Note: every value here is a machine-learned estimate of the named method's result; none was calculated or measured. Some random noise has been added.

Applied to the SrSi/SiGe(110) interface with an extra Ag atom between lattice sites (remark: an idealized interface), ML-r2SCAN gives the segregation energy per dopant atom as about -2.43 eV.
ML-r2SCAN predicts the dopant segregation energy for Si substituting for Ge at the boundary between Ge(001) and a film of amorphous SiO2 (remark: an idealized interface; a learned potential made the glass) to be -1.28 eV.
Property: dopant segregation energy (positive if the dopant prefers the semiconductor interior to every interface site); system: C on a host lattice site in the interfacial region of Eu/SiGe(001) (remark: an idealized interface); ML-r2SCAN value: about -1.93 eV.
Density functional theory with ML-r2SCAN puts the bulk-to-interface segregation energy for interstitial B at an interface site in the HfNi2Si2/Si(111) stack (remark: an idealized interface) at about -3.5 eV.
For reference, the ML-r2SCAN minimum segregation energy (interface minus semiconductor interior, at the most favourable site) for interstitial Pt at the junction of PtGa2 and Si(111) (remark: an idealized interface) is about -1.4 eV.
We report the ML-r2SCAN segregation energy (final minus initial energy as the dopant leaves the semiconductor interior for the best interface site) for Al occupying one Si site at the plane of contact between TaGe2 (CrSi2 type) and Si(110) (remark: an idealized interface) as -1.7 eV.
Our ML-r2SCAN estimate of the energy of segregation (dopant at the optimal interface site minus dopant in the semiconductor) for HfGa2 on Ge(001) with a substitutional As atom at the interface (remark: an idealized interface) is -0.90 eV.
Based on ML-r2SCAN, the interfacial segregation energy for an extra Au atom between lattice sites at the NiAs (NiAs type)/Ge(001) interface (remark: an idealized interface) is estimated at about -2.0 eV.
